Predictions of a model fitted to DFT.

The (121̄) surface of K₆PtP₄S₁₀ (P1̄, no. 2) was studied in ML-r2SCAN, where its surface energy equals 0.18 J/m².

The (010) surface of HgCrO4 (Cmcm) was studied in an ML model of the study of adsorption in HSE06+D4 (starting from r2SCAN's structures), where its energy of adsorption of H₂O from the D4-corrected HSE06 hybrid functional equals -0.71 eV.

Within an ML model of a learned potential, amorphous Si71Mg29 oxynitride with 36% N is found to have a volumetric mass density of 2.71 g/cm^3.

Within ML-r2SCAN, Sc15VC8 (P3m1) is found to have a formation energy of -0.49 eV atom⁻¹.

amorphous Zn56Cr17Ta15Nb12 oxide was studied in ML-r2SCAN+rVV10 (remark: a learned potential made the glass), where its tensile modulus equals 85 GPa.

The (11-1) surface of Ag2ZnSe2 (P21/c) was studied in ML-r2SCAN+rVV10, where its valence band maximum below the vacuum level equals 5.49 eV.

PtAu2O5 (P4/nmm) was studied in ML-PBEsol, where its shear modulus μ equals 29.9 GPa.

Within ML-r2SCAN, TaGe₉ (P6₃/mcm, no. 193) is found to have a formation energy of 0.14 eV atom⁻¹.

a-Ta₁₅.₁Zr₉.₆Te₆.₂O₆₉.₂ was studied in ML-r2SCAN with HSE06's shift (remark: a learned potential made the glass; this method failed a lab check), where its predicted optical band gap Eg from the Tauc plot equals 4.36 eV.

Within ML-r2SCAN+rVV10, CoTi4Te8 (I4/mcm) is found to have a formation energy of -0.69 eV atom⁻¹.

amorphous indium-germanium-selenium (36 at.% In, 32 at.% Ge and 32 at.% Se) was studied in ML-r2SCAN (remark: a learned potential made the glass), where its zero-frequency dielectric constant equals 27.1.

N on W's site in Zr2WN4 (P21) was studied in ML-r2SCAN with HSE06 band edges (remark: further charges may be stable), where its trap level Et − Ev (0/-1) equals 0.36 eV.

CuZn(110) deposited on LaGaO₃(010) (orthorhombic perovskite structure) was studied in ML-r2SCAN+rVV10 with HSE06 band edges, where its n-SBH equals 2.70 eV.

HfPt₂Pd₇ (I4/mmm, no. 139) was studied in ML-r2SCAN, where its B0 equals 196 GPa.

a-Y₃₇.₂Hf₂.₄O₆₀.₅ was studied in ML-r2SCAN+rVV10 (remark: a learned potential made the glass), where its formation energy E_f equals -3.77 eV atom⁻¹.

Within ML-r2SCAN, TiPd₃Zn₂ (Pmna, no. 53) is found to have a B0 of 163 GPa.